Approximate values from a learned model for possibly hypothetical materials:

ML-r²SCAN+rVV10 with HSE06 band edges gives RhGa2(111) [Fddd] with a HfO2(010) [Pbca] overlayer a valence offset (film less substrate) of -3.90 eV.

ML-r²SCAN+rVV10 with HSE06 band edges gives MgPdF6(0001) with a NaInS2(10-14) overlayer a valence offset (film less substrate) of 3.13 eV.

ML-r²SCAN+rVV10 with HSE06 band edges gives Ba2BiSbO6(11-20) with a MoSe2(0001) overlayer a valence offset (film less substrate) of 0.46 eV.

ML-r²SCAN+rVV10 with HSE06 band edges gives SrZn2P2(10-11) with a monoclinic Al2O3(100) overlayer a valence offset (film less substrate) of -3.98 eV.

ML-r²SCAN+rVV10 with HSE06 band edges predicts that AlInN2(010) [wurtzite (10-10)] with a CaMoO4(112) overlayer has a valence offset (film less substrate) of -2.44 eV.

ML-r²SCAN+rVV10 with HSE06 band edges gives Cu3PSe4(010) with a Cu2MgSiS4(010) overlayer a valence offset (film less substrate) of -0.67 eV.

ML-r²SCAN+rVV10 with HSE06 band edges predicts that YBO3(100) with a Bi2O2Te(101) overlayer has a valence offset (film less substrate) of 2.92 eV.

ML-r²SCAN+rVV10 with HSE06 band edges predicts that P-3m1 MgBr2(0001) on F-43m CdS(110) has a valence offset (film less substrate) of -1.43 eV.

ML-r²SCAN+rVV10 with HSE06 band edges predicts that Pnma LaLuO3(001) on Fm-3m CdO(100) has a valence offset (film less substrate) of 0.01 eV.

ML-r²SCAN+rVV10 with HSE06 band edges gives F-43m CuI(110) on Fm-3m SrO(100), fit 2 a valence offset (film less substrate) of 0.81 eV.

ML-r²SCAN+rVV10 with HSE06 band edges gives C2/c K2PaF7(20-1) on R-3m Bi2Te2Se(0001) a valence offset (film less substrate) of -4.77 eV.

ML-r²SCAN+rVV10 with HSE06 band edges gives hexagonal MoTe2(0001) with a BeSiN2(010) overlayer a valence offset (film less substrate) of -2.26 eV.

ML-r²SCAN+rVV10 with HSE06 band edges predicts that F-43m ZnS(110) on R-3m NaLuS2(0001), fit 2 has a valence offset (film less substrate) of -2.75 eV.

ML-r²SCAN+rVV10 with HSE06 band edges gives Pa-3 FeS2(100) on Fm-3m CaS(100) a valence offset (film less substrate) of 0.06 eV.

ML-r²SCAN+rVV10 with HSE06 band edges gives SrO(100) with a BAs(100) overlayer a valence offset (film less substrate) of 3.40 eV.

ML-r²SCAN+rVV10 with HSE06 band edges predicts that PbZrO3(011) with an AlP(100) overlayer has a valence offset (film less substrate) of 1.18 eV.

ML-r²SCAN+rVV10 with HSE06 band edges predicts that SrTe(100) with a SrGa2Te4(010) overlayer has a valence offset (film less substrate) of 0.15 eV.

ML-r²SCAN+rVV10 with HSE06 band edges predicts that R3c LiTaO3(11-20) on C2/m HgCdO2(010) has a valence offset (film less substrate) of -1.15 eV.

ML-r²SCAN+rVV10 with HSE06 band edges gives InS(010) with a Nd2O2Te(103) overlayer (remark: 4f levels left out) a valence offset (film less substrate) of 0.66 eV.

ML-r²SCAN+rVV10 with HSE06 band edges gives BaSnO3(110) with a SrZn2P2(0001) overlayer a valence offset (film less substrate) of 2.87 eV.

ML-r²SCAN+rVV10 with HSE06 band edges predicts that I-42d SiO2(100) on R-3m SrZrN2(10-14) has a valence offset (film less substrate) of -3.93 eV.

ML-r²SCAN+rVV10 with HSE06 band edges predicts that InP(110) with a SrTiN2(001) overlayer has a valence offset (film less substrate) of 0.24 eV.

ML-r²SCAN+rVV10 with HSE06 band edges predicts that cubic CdS(100) with an AgScSe2(10-12) overlayer has a valence offset (film less substrate) of 1.13 eV.

ML-r²SCAN+rVV10 with HSE06 band edges predicts that AlO2H(100) with a ZnGeN2(010) overlayer has a valence offset (film less substrate) of 2.02 eV.